Estimates, from a fitted model

Columns: ML-estimated formation enthalpy [eV/atom]; ML-estimated heat conductivity [W/(m K)]; ML-estimated volume per atom [Å³ per atom]
Ca6AlN5: -1.09 3.0 16.7
AlIO: -2.20 4.0 23
Na5Te2Cl: -1.30 1.5 29
Cs5Ge3: -0.26 0.50 44
Al0.96Sn0.04Pd: -0.88 44 14.3
YV2Co10: -0.14 14 12.6
dihafnium nitride: -1.39 25 15.3
titanium monochloride: -1.34 4.1 19.2